# Output of a DFT surrogate for real and hypothetical materials (not first-principles results)

KNaTa2O6 (space group R3m); ML-r2SCAN+U and HSE06; highest polar longitudinal frequency 873 cm-1
C7H3F3O2 (space group P21/c); ML-r2SCAN+rVV10 and r2SCAN; highest polar longitudinal frequency 3160 cm-1
LaTa3O9 (space group C2); ML-r²SCAN; highest polar longitudinal frequency 918 cm-1
Al7GaP8 (space group F-43m); ML-r2SCAN and r2SCAN+rVV10; highest polar longitudinal frequency 490 cm-1
Na15La10Sc5Te12Se18 (space group C2/m); ML-r2SCAN and r2SCAN+rVV10; highest polar longitudinal frequency 268 cm-1
Sc2W3O12 (space group P-62m); ML-r²SCAN; highest polar longitudinal frequency 1025 cm-1
SrBSbO5 (space group C2/c); ML-r²SCAN; highest polar longitudinal frequency 1132 cm-1
ZnBe3Te4 (space group P-43m); ML-r²SCAN; highest polar longitudinal frequency 486 cm-1
Ca9AlIn2P9 (space group Pc); ML-r2SCAN and r2SCAN+rVV10; highest polar longitudinal frequency 411 cm-1
HfSb(VO4)3 (space group P-4); ML-r²SCAN; highest polar longitudinal frequency 1042 cm-1
Ag3SbSe2Te2 (space group C2); ML-r2SCAN and r2SCAN+rVV10; highest polar longitudinal frequency 222 cm-1
NdTaO4 (space group I-4); ML-r²SCAN; highest polar longitudinal frequency 849 cm-1